Machine-learning estimates, not calculations

1. tetragonal ZrSiSe (001)/tetragonal CuAl2 (110) junction: ML-estimated r2SCAN+rVV10 work of separation 0.6 J/m²
2. Au (001)/rutile-type SnO2 (101) stack: ML-estimated r2SCAN+rVV10 (remark: this method failed a lab check: a work of adhesion's change between two substrates) work of separation 1.14 J/m²
3. P63/mmc Al5C3N(0001) on R-3m Ca2PI(0001): ML-estimated r2SCAN+rVV10 work of separation 0.21 J/m²
4. tetragonal MoO2 (100)/monoclinic AlGa3N4 (010) [wurtzite (11-20)] junction: ML-estimated r2SCAN+rVV10 (remark: this method failed a lab check: work of separation) work of separation 1.1 J/m²
5. Ir (001)/B-terminated aluminium diboride-type ScB2 (0001) stack: ML-estimated r2SCAN+rVV10 (remark: this method has passed no lab check, and failed one on pairs that react) work of separation 5.89 J/m²
6. delafossite PtCoO2 (11-20)/orthorhombic CaBr2 (100) junction: ML-estimated r2SCAN+rVV10 (remark: this method failed a lab check: work of separation) work of separation 0.71 J/m²
7. hexagonal Hf5Si3 (0001)/WC-type ZrTe (11-20) junction: ML-estimated r2SCAN+rVV10 work of separation 2.82 J/m²
8. cubic ZrC (100)/fcc Cu (110) junction: ML-estimated r2SCAN+rVV10 work of separation 2.38 J/m²